Machine-learning estimates for known or invented materials (not first-principles results).

| compound | space group | theory | remark | predicted onset above band gap [eV] |
|---|---|---|---|---|
| monoclinic Na3LaNp2Te6 | C2/m | ML-r²SCAN+rVV10 shifted to the HSE06 gap | - | 0.352 |
| trigonal Rb2YCd2SbBr6F6 | P312 | ML-r²SCAN+rVV10 shifted to the HSE06 gap | - | 0.143 |
| tetragonal Ca2SrCu2HgO6 | P4/mmm | ML-r²SCAN shifted to the HSE06 gap | - | 0.824 |
| monoclinic CdHgI2O4 | C2/m | ML-r²SCAN+rVV10 shifted to the HSE06 gap | - | 0.378 |
| trigonal NaCaAlF6 | P-31c | ML-r²SCAN shifted to the HSE06 gap | - | 0.194 |
| Mg4HfN4 | P-1 | ML-r²SCAN shifted to the HSE06 gap | - | 0.403 |
| monoclinic potassium lutetium tungstate | - | ML-r²SCAN shifted to the HSE06 gap | - | 0.111 |
| rhombohedral NaAgSc2Se4 | R-3m | ML-r²SCAN shifted to the HSE06 gap | - | 0.685 |
| Ba2GaTaO6 | P21/c | ML-r²SCAN shifted to the HSE06 gap | - | 0.147 |
| monoclinic BeZr2O5 | P21/c | ML-r²SCAN shifted to the HSE06 gap | - | 0.175 |
| monoclinic CrRuO3 | C2/c | ML-r²SCAN shifted to the HSE06 gap | - | 0.098 |
| tetragonal MgNd2ZnO5 | I4/mcm | ML-r²SCAN shifted to the HSE06 gap | 4f levels left out | 0.747 |
| orthorhombic TlAuThTe3 | Cmcm | ML-r²SCAN+rVV10 shifted to the HSE06 gap | - | 0.328 |
| triclinic Hf7TaO16 | P1 | ML-r²SCAN shifted to the HSE06 gap | - | 0.143 |
| Sc3InTe6 | Pnnm | ML-r²SCAN shifted to the HSE06 gap | - | 0.329 |
| ZnZr(WO4)3 | R3c | ML-r²SCAN shifted to the HSE06 gap | - | 0.076 |
| trigonal K2Rb12Te7 | P-3 | ML-r²SCAN shifted to the HSE06 gap | - | 0.251 |
| orthorhombic Cs2KNbInNF7 | Amm2 | ML-r²SCAN shifted to the HSE06 gap | - | 0.731 |
| Nb2KrF12 | P-1 | ML-r²SCAN+rVV10 shifted to the HSE06 gap | - | 0.072 |
| Y5Ga5Si6Sn4O35 | C2/m | ML-r²SCAN shifted to the HSE06 gap | - | 0.348 |
| Cs2Np2(AsO4)F7 | P21/c | ML-r²SCAN shifted to the HSE06 gap | - | 0.105 |
| monoclinic UTiCdGa2F14 | C2/c | ML-r²SCAN+U shifted to the HSE06 gap | - | 0.916 |
| SrMg6BeS8 | P-43m | ML-r²SCAN shifted to the HSE06 gap | - | 0.167 |
| orthorhombic Gd9Bi4BO24 | Pna21 | ML-r²SCAN shifted to the HSE06 gap | - | 0.280 |